These calculated values have been blurred a little, so none is exact

{"compound": "monoclinic hafnia", "system": "(Mg_Hf–Nb_Hf) defect complex", "method": "approximate HSE06", "(3−/2−) defect level below the bottom of the conduction band [eV]": 0.61}
{"compound": "β-gallium(III) oxide", "space_group": "No. 12", "system": "(Mg_Ga–N_O) defect complex", "method": "approximate HSE06", "remark": "Mg_Ga–N_O(+1) is lower with its parts further apart; Mg_Ga–N_O(+1) has rearranged away from the named sites; the host may rearrange around Mg_Ga–N_O(+1)", "(0/+) defect level below the bottom of the conduction band [eV]": 1.87}
{"compound": "rhombohedral LAO", "space_group": "No. 167", "system": "(V_La–H_i) defect complex", "method": "approximate HSE06", "remark": "the host may rearrange around v_La–H_i(0)", "(2−/0) defect level below the bottom of the conduction band [eV]": 4.72}
{"compound": "zinc-blende SiGe", "space_group": "F-43m", "system": "vacancy of Ge next to a vacancy of Si, an ordered alloy", "method": "approximate HSE06", "remark": "v_Ge–v_Si can rearrange into a lower defect", "(2−/−) defect level below the bottom of the conduction band [eV]": 0.59}